Estimates for ideal, clean interfaces

formula & theory & remark & interface separation energy [J m-2] \\
\hline
TiSi$_{2}$(021) (Cmcm) on top of cubic SiGe(110) & ML-predicted r2SCAN+rVV10 & this method failed a lab check: work of separation & 2.02 \\
L10 MnPt(101) on top of CsCl-type ThTe(111) & ML-predicted r2SCAN+rVV10 & - & 2.72 \\
hexagonal AlB$_{2}$(0001) on top of TiO$_{2}$(101) (I4$_{1}$/amd) & ML-predicted r2SCAN+rVV10 & this method failed a lab check: work of separation & 1.06 \\
hexagonal ZnO(11-20) on top of monoclinic YTaO$_{4}$(001) & ML-predicted r2SCAN+rVV10 & - & 1.99 \\
D03 LaMg$_{3}$(111) on top of cubic YIr$_{2}$(111) & ML-predicted r2SCAN+rVV10 & - & 3.78 \\
F-43m NiMnSb(111) on R3m MoS2(0001) & ML-predicted r2SCAN+rVV10 & this method failed a lab check: work of separation & 1.12 \\
P-3m1 Ta2C(0001) on P-3m1 SnSe2(0001) & ML-predicted r2SCAN+rVV10 & this method failed a lab check: work of separation & 3.78 \\
orthorhombic Cu$_{2}$GeTe$_{3}$(101) on top of D88 Ti$_{5}$Si$_{3}$(0001) & ML-predicted r2SCAN+rVV10 & - & 3.07 \\
β-Ta$_{2}$N(10-10) on top of fcc Au(111) & ML-predicted r2SCAN+rVV10 & - & 3.13 \\
P63/mcm Y5Si3(0001) on Fm-3m Al(100) & ML-predicted r2SCAN+rVV10 & - & 2.3 \\
cubic Ca$_{3}$BiN(100) on top of orthorhombic Sr$_{2}$Si(100) & ML-predicted r2SCAN+rVV10 & - & 1.45 \\
tetragonal Sn(110) on top of cubic ThN(111) & ML-predicted r2SCAN+rVV10 & - & 2.42 \\
CsCl-type SmRh(111) on top of cubic PbSe(100) & ML-predicted r2SCAN+rVV10 & this method failed a lab check: work of separation & 1.81 \\
orthorhombic Pd$_{3}$S(001) on top of cubic Sc$_{3}$InN(110) & ML-predicted r2SCAN+rVV10 & - & 3.92 \\
hexagonal Nb$_{3}$S$_{4}$(10-10) on top of orthorhombic W$_{2}$C(010) & ML-predicted r2SCAN+rVV10 & - & 2.61 \\
tetragonal Nb$_{5}$Te$_{4}$(110) on top of rhombohedral CuFeO$_{2}$(01-12) & ML-predicted r2SCAN+rVV10 & this method failed a lab check: work of separation & 0.77 \\